Estimated by a model fitted to DFT

Formula, Space group, System, Functional, Remark, Result
monoclinic ZrO2, -, Ba on the Zr sublattice as a nearest neighbour of W occupying one Zr site, surrogate HSE06, -, equilibrium binding energy at the host's own trapped hole's level -0.33 eV
wurtzite AlN, P63mc, nearest-neighbour pair of As on the N sublattice and substitutional Na on the Al site, ML-estimated HSE06, -, pair binding energy at total charge +3 4.35 eV
sapphire (Al2O3), -, one Ga atom in place of a host Al atom as a nearest neighbour of Fe occupying one Al site, estimated HSE06, -, binding energy (positive if they attract) (Fe_Al(-1) + Ga_Al(-2) → Fe_Al–Ga_Al(-3)) -0.44 eV
alpha-quartz SiO2, P3221, nearest-neighbor pair of zirconium substituting for silicon and zinc replacing a silicon atom, ML-HSE06, shallow levels aren't counted, position of the -1/-2 level above the VBM 3.1 eV
HfO2, Pca21, "substitutional N on the O sublattice diffusing with a O vacancy in the -1 charge state, polar orthorhombic", estimated HSE06, -, activation energy for migration 3.02 eV
4H-SiC, -, Br_Si substitutional defect with an extra Na atom between lattice sites as its nearest neighbour, ML-HSE06, -, complex binding energy for total charge +2 0.11 eV
zircon (ZrSiO4), -, nearest-neighbor pair of Ti on the Zr site and In replacing a Zr atom, ML-predicted HSE06, -, energy gain upon In_Zr(0) + Ti_Zr(+1) → In_Zr–Ti_Zr(+1) 0.14 eV
diamond, -, first-neighbour pair formed by Cu at a site normally held by C and an extra N atom between lattice sites, surrogate HSE06, -, binding energy for E_F pinned at mid-gap 3.25 eV
bixbyite In2O3, -, S_O-Ti_In pair, ML-HSE06, -, binding energy of the complex formed via S_O(+2) + Ti_In(+1) → S_O–Ti_In(+3) -0.32 eV
beta-Ga2O3, C2/m, "complex of substitutional zinc on the gallium sublattice and an extra, interstitial copper atom", ML-HSE06, -, neutral complex dissociation energy 3.97 eV
HfZrO4, Pc, "1NN complex of As substituting for Hf with one K atom in an interstitial position, an ordered alloy", ML-predicted HSE06, -, neutral complex dissociation energy 2.94 eV
hexagonal BN, -, lutetium atom occupying a boron site next to yttrium on the boron site, surrogate HSE06, -, binding energy (positive if they attract) (Lu_B(-1) + Y_B(0) → Lu_B–Y_B(-1)) 1.03 eV
GaAs, -, "Ba_Ga bound to a nearest-neighbour Ga vacancy [-4], zinc-blende", ML-predicted HSE06, -, rate-limiting migration barrier 2.5 eV
rutile GeO2, -, first-neighbour pair formed by one Na atom in an interstitial position and Nb substituting for Ge, estimated HSE06, -, binding energy (positive if they attract) (Nb_Ge(+1) + Na_i(+1) → Nb_Ge–Na_i(+2)) -0.25 eV
AlAs, F-43m, "N_i with charge +1, zinc-blende", ML-estimated HSE06, -, diffusion barrier 1.63 eV
diamond cubic Si, -, substitutional Sn atom paired with a vanadium interstitial, ML-predicted DFT-HSE06, shallow levels aren't counted, (1+/2+) thermodynamic transition level below the conduction band edge 0.74 eV
zinc-blende SiGe, -, "Zn_Ge-V_Ge complex, an ordered alloy", ML-HSE06, shallow levels aren't counted, transition level for -2/-3 relative to the VBM 1.01 eV
wurtzite GaN, -, P on Ga's site next to interstitial Na, ML-predicted HSE06, -, association energy for P_Ga(0) + Na_i(+1) → P_Ga–Na_i(+1) 0.54 eV
InGaZnO4, P2/m, "Na atom occupying an In site next to Re at a Ga site, an ordered alloy", ML-HSE06, -, binding energy evaluated at the valence band's top 0.78 eV
bixbyite Sc2O3, -, Mn on Sc's site next to a vacancy of O, ML-estimated HSE06, shallow levels aren't counted, depth of the +2/+1 level below the CBM 3.48 eV
rutile (TiO2), -, single Fe atom replacing Ti immediately neighbouring the Mg_Ti substitutional defect, ML-estimated HSE06, -, energy released by the reaction Fe_Ti(-1) + Mg_Ti(-2) → Fe_Ti–Mg_Ti(-3) -0.1 eV
HfSiO4, I41/amd, Sc on the Si site next to Y on the Si site, ML-HSE06, -, reaction energy gain for Sc_Si(-1) + Y_Si(-1) → Sc_Si–Y_Si(-2) -0.35 eV
beta-Si3N4, P63/m, 1NN complex of Ga on the Si sublattice with the V_N defect, ML-predicted HSE06, shallow levels aren't counted, E(+2/0) − E_VBM 0.97 eV
cubic BAs, F-43m, boron vacancy paired with an arsenic interstitial, ML-HSE06, -, binding energy associated with v_B(0) + As_i(+1) → v_B–As_i(+1) 2.39 eV
molybdenite (MoS2), P63/mmc, first-neighbour pair formed by substitutional Na on the Mo site and W substituting for Mo, ML-estimated HSE06, shallow levels aren't counted, position of the -1/-2 level above the VBM 0.65 eV
rutile SnO2, P42/mnm, copper atom occupying a tin site next to niobium in place of one tin atom, surrogate HSE06, -, binding energy of the -2 complex 1.93 eV
Y3Al5O12, Ia-3d, "interstitial molybdenum diffusion, garnet, charge +2", ML-r2SCAN, -, activation energy for migration 1.13 eV
rock-salt MgO, -, single H interstitial and N at an interstitial site on neighbouring sites, estimated HSE06, shallow levels aren't counted, ε(+1/0) − E_V 1.83 eV
CaF2, Fm-3m, Al_Ca substitutional defect and the Ni interstitial on neighbouring sites, surrogate HSE06, shallow levels aren't counted, ε(+1/0) − E_V 8.1 eV
germanium, -, single P atom replacing Ge paired with an extra Li atom between lattice sites at nearest-neighbour distance, ML-HSE06, -, binding energy (attraction positive) for P_Ge(+1) + Li_i(+1) → P_Ge–Li_i(+2) -0.38 eV
zinc-blende ZnSe, -, "extra, interstitial beryllium atom beside substitutional silicon on the zinc sublattice", ML-estimated HSE06, -, reaction energy gain for Si_Zn(0) + Be_i(+1) → Si_Zn–Be_i(+1) 1.07 eV
zinc-blende InP, -, "vanadium interstitial migration, 3+ charge state", estimated HSE06, -, migration barrier 1.49 eV